Surrogate-model predictions

With estimated HSE06, we obtain for the Si_Ga-Ta_Ga complex in β-Ga2O3 a reaction energy gain for Si_Ga(+1) + Ta_Ga(0) → Si_Ga–Ta_Ga(+1) of 0.02 eV.